Estimated by a model fitted to DFT

ML-r2SCAN+rVV10 run on Pm-3m BaSnO3(100) on P42/mnm MgTa2O6(100) finished: work of separation = 1.47 J/m²
ML-r2SCAN+rVV10 run on orthorhombic HfTe5 (010) on a cubic Ag (111) substrate finished: work of separation = 0.66 J/m²
ML-r2SCAN+rVV10 run on Pnma Ir2Si(010) on Cmcm NbB(010) finished: work of separation = 5.24 J/m²
ML-r2SCAN+rVV10 run on hexagonal BaAg5 (10-10) on a cubic CoSi (100) substrate finished: work of separation = 1.89 J/m²
ML-r2SCAN+rVV10 run on hexagonal V2GaC (0001) on a tetragonal AgAlTe2 (110) substrate (remark: this method failed a lab check: work of separation) finished: work of separation = 2.42 J/m²
ML-r2SCAN+rVV10 run on orthorhombic AlInN2 (110) [wurtzite (10-10)] on an orthorhombic TlI (010) substrate finished: work of separation = 0.85 J/m²
ML-r2SCAN+rVV10 run on TiSi2 (010) (Cmcm) on a cubic Rb2PtCl6 (111) substrate (remark: this method failed a lab check: work of separation) finished: work of separation = 1.4 J/m²
ML-r2SCAN+rVV10 run on hexagonal Os (10-10) on an orthorhombic Ca3GeO (121) substrate (remark: this method failed a lab check: work of separation) finished: work of separation = 2.17 J/m²
ML-r2SCAN+rVV10 run on tetragonal Ti5Te4 (110) on a tetragonal MgF2 (100) substrate (remark: this method failed a lab check: work of separation) finished: work of separation = 0.27 J/m²
ML-r2SCAN+rVV10 run on Sr (111) bonded to Sn-terminated Ti2SnC (0001) (remark: this method has passed no lab check, and failed one on pairs that react) finished: work of separation = 1.96 J/m²
ML-r2SCAN+rVV10 run on hexagonal NbSi2 (0001) on a rhombohedral Zr3O (0001) substrate finished: work of separation = 4.29 J/m²
ML-r2SCAN+rVV10 run on cubic GaSb (100) on a tetragonal NdOCl (001) substrate finished: work of separation = 0.21 J/m²
ML-r2SCAN+rVV10 run on cubic TaC (100) on a cubic NiSi2 (111) substrate finished: work of separation = 2.2 J/m²
ML-r2SCAN+rVV10 run on monoclinic ZrTe3 (001) on a monoclinic Ba2ZnO3 (001) substrate (remark: this method failed a lab check: work of separation) finished: work of separation = 0.46 J/m²
ML-r2SCAN+rVV10 run on P63/mmc Ti3AlC2(0001) on P6/mmm VB2(10-11) finished: work of separation = 4.7 J/m²
ML-r2SCAN+rVV10 run on tetragonal Ti4O5 (101) on a hexagonal La (0001) substrate finished: work of separation = 2.51 J/m²